formula & method & remark & result \\
\hline
Pmc21 InGaN2(010) [wurtzite (10-10)] on P-3m1 CaMg2As2(0001) & ML-r2SCAN+rVV10 & this method failed a lab check & work of separation W$_{sep}$ 1.59 J m⁻² \\
Hf$_{0.9}$Ba$_{0.1}$O$_{1.9}$ in contact with GaN & ML-r2SCAN with hybrid band edges & a learned potential made the glass; this method failed a lab check & electron injection barrier 1.98 eV \\